Estimates, from a fitted model

ML-estimated average atomic volume [Å³]
TlH$_4$NBr$_4$ 21.4
K2RbV2BiO8 17.11
orthorhombic Na$_2$RuWO$_6$ [Pnn2, no. 34] 11.78
RbK3C2S3 27.8
AlGa2SbO6 12.78
KW3Cl4F3 21.6
H4SeI6Cl3F 26.8
Eu$_4$Te$_2$O$_{11}$ 13.33
Nd4CoSe6O 22.8
NAsF$_8$ 14.44
NdTlTe2 35.2
Rb$_2$RhSn$_2$ 34.3
LaP$_2$H$_4$NO$_7$ 10.96
Ca2NCl 19.09
Ti$_{2.01}$Zr$_{2.99}$Sn$_3$ 20.9
Sr2Mg2As2O 21.6